# Neural-network predictions (not calculations)

According to ML-DFT-HSE06, AgI$_2$Rb [Cmc2$_1$] has an estimated min. direct gap of 3.36 eV.
According to ML-DFT-r2SCAN, NbO$_{33}$Ta$_{12}$ [C2] has an imaginary dielectric function ε$_2$ (interband only) at 3 eV of 0.629.